Machine-learning estimates, not calculations

compound; functional; remark; W_sep [J m⁻²]
Pm-3m LaMg(100) on Pm-3m YPd3(110); ML-predicted r2SCAN+rVV10; -; 3.5
TiTc(111) [Pm-3m] deposited on CdS(0001)B [P6_3mc]; ML-predicted r2SCAN+rVV10; this method failed a lab check: work of separation; 3.26
SrSb2O6(10-11) [P-31m] deposited on La2O3(0001) [P-3m1]; ML-predicted r2SCAN+rVV10; -; 1.49
CuBSe2(110) [I-42d] deposited on GaF3(10-14) [R-3c]; ML-predicted r2SCAN+rVV10; -; 0.66
NbB(111) with a CuZn(110) overlayer; ML-predicted r2SCAN+rVV10; this method has passed no lab check, and failed one on pairs that react; 3.29
R-3 Pd20Te7(11-20) on P4/mmm MnGa(001); ML-predicted r2SCAN+rVV10; -; 3.41
V2O5(001) [P2_1/m] deposited on OsAs2(010) [Pnnm]; ML-predicted r2SCAN+rVV10; -; 0.79
Im-3m Mo(100) on Pbcn AlTaO4(001); ML-predicted r2SCAN+rVV10; this method failed a lab check: work of separation; 1.87
Sr(0001) [P6_3/mmc] deposited on Ni2Ge(101) [Pnma]; ML-predicted r2SCAN+rVV10; -; 2.14
I4/m Ti5Se4(110) on I41/a HfGeO4(001); ML-predicted r2SCAN+rVV10; this method failed a lab check: work of separation; 1.01
P4/nmm CuMnAs(100) on Fm-3m NdTe(100); ML-predicted r2SCAN+rVV10; -; 1.31
TiSi(001) [Pnma] deposited on Ir4Si5(100) [P2_1/m]; ML-predicted r2SCAN+rVV10; -; 2.93
PrSF(001) [P4/nmm] deposited on BiInO3(110) [Pna2_1]; ML-predicted r2SCAN+rVV10; -; 0.85
Pt2Si(100) [I4/mmm] deposited on MgCl2(0001) [P-3m1]; ML-predicted r2SCAN+rVV10; this method failed a lab check: work of separation; 0.27
CdSe(110) [F-43m] deposited on BaZrO3(110) [Pm-3m]; ML-predicted r2SCAN+rVV10; -; 1.05
anatase-structured TiO2(101) with a Sc(0001) overlayer; ML-predicted r2SCAN+rVV10; this method failed a lab check: a work of adhesion's change between two substrates; 2.86
Zr5Te4(110) [I4/m] deposited on Bi4Se3(0001) [R-3m]; ML-predicted r2SCAN+rVV10; -; 0.69
MoC(10-10) [P-6m2] deposited on NdGa2(0001) [P6/mmm]; ML-predicted r2SCAN+rVV10; -; 3.67
Hf2Te(100) [C2/m] deposited on Bi2Te3(0001) [R-3m]; ML-predicted r2SCAN+rVV10; this method failed a lab check: work of separation; 0.97
SrZn2As2(0001) [P-3m1] deposited on Ba2Bi2O5(10-1) [P2_1/c]; ML-predicted r2SCAN+rVV10; -; 0.81
Cs(110) [Im-3m] deposited on Pd4S(001) [P-42_1c]; ML-predicted r2SCAN+rVV10; -; 1.38
Cr3Si(110) [Pm-3n] deposited on MnIr(110) [P4/mmm]; ML-predicted r2SCAN+rVV10; -; 5.13
MgF2(100) with a CuAu(101) overlayer; ML-predicted r2SCAN+rVV10; this method failed a lab check: a work of adhesion's change between two substrates; 0.39
DyH2(111) [Fm-3m] deposited on Ni2B(110) [I4/mcm]; ML-predicted r2SCAN+rVV10; -; 3.05
I4/mcm Nb5Ge3(110) on Pm-3m Ni3Si(110); ML-predicted r2SCAN+rVV10; -; 5
P63/mmc Zr(10-10) on I23 Bi12GeO20(100); ML-predicted r2SCAN+rVV10; this method failed a lab check: work of separation; 4.34
ZrPtGe(001) [Pnma] deposited on TeO2(110) [P4_12_12]; ML-predicted r2SCAN+rVV10; this method failed a lab check: work of separation; 2.1
CaIn2P2(0001) [P6_3/mmc] deposited on La2O2Te(101) [I4/mmm]; ML-predicted r2SCAN+rVV10; -; 0.81
TiAl3(112) [I4/mmm] deposited on TiN(100) [Fm-3m]; ML-predicted r2SCAN+rVV10; -; 1.59
YMg(100) [Pm-3m] deposited on LaCu2(10-11) [P6/mmm]; ML-predicted r2SCAN+rVV10; -; 1.99
NbIr(101) [P4/mmm] deposited on ScAl3N4(010) [Cm] [wurtzite (11-20)]; ML-predicted r2SCAN+rVV10; this method failed a lab check: work of separation; 2.68
Cd(0001) [P6_3/mmc] deposited on Ac2O3(0001) [P-3m1]; ML-predicted r2SCAN+rVV10; this method failed a lab check: work of separation; 0.69